According to ML-HSE06, amorphous Ge₄₂Se₄₅S₁₃ (remark: a learned potential made the glass) has a predicted bandgap energy with band tails omitted of 2.12 eV. According to ML-r²SCAN, B₅Cd₂Cu₃O₂₂Si₄ (space group P-42₁c) has a mh* of 5.6 m0. According to ML-RPBE, C₂InZnZr₂(0001) (space group P6₃/mmc) has a RPBE ΔE_ads(*H) of -0.43 eV. At the ML-r²SCAN level, Hf3TiPt8O24 (space group C2) shows a modulus of elasticity in shear of 84 GPa. According to ML-r²SCAN, Ag₂AlZn (space group Pmm2) has a modulus of elasticity in shear of 33.5 GPa. According to ML-r2SCAN+rVV10, amorphous Ag₂₀Sb₂₇Se₅₃ (remark: a learned potential made the glass) has a Young's modulus E of 25.7 GPa. According to an ML model of the study of adsorption in HSE06+D4 (starting from r2SCAN's structures), ruthenium diarsenide(110) (space group Pmmn) has an adsorption energy E_ads of H₂O calculated using HSE06 with the D4 dispersion correction of -0.61 eV. According to ML-r²SCAN, Sc2Pd9Pt (space group P-3m1) has an E_f of -0.58 eV atom⁻¹. At the ML-HSE06 level, ScGa(SbO4)2 (space group C2/m) shows a predicted E_gap of 3.33 eV. According to ML-HSE06, AsAuBr₆Tl₂ (space group Fm-3m) has a predicted E_gap of 0.86 eV. At the ML-r²SCAN level, Au₂KMn₂(001) (space group I4/mmm) shows an adsorption energy of CH₃ calculated with the r²SCAN functional of 0.92 eV. At the ML-r2SCAN+U+rVV10 level, MnH2I2 (space group C2/m) shows a mh* of 1.57 m0. At the ML-r²SCAN level, Ni₃Sc₂Ti (space group Immm) shows an E_f of -0.45 eV atom⁻¹. According to ML-r2SCAN+rVV10 with HSE06 band edges, platinum (110) on triclinic HZO (101) [baddeleyite (-101)] (remark: this method failed a lab check) has a φBn of 2.52 eV. At the ML-r²SCAN level, Al₃N₂Ta₉(10-10) (space group P-3m1) shows an E_surf of 2.31 J m⁻². According to ML-r2SCAN+rVV10, amorphous (HfO₂)₀.₄₃₉(WO₃)₀.₃₄₁(Nb₂O₅)₀.₁₃₄(Al₂O₃)₀.₀₈₅ (remark: a learned potential made the glass) has a Young's modulus E of 72 GPa.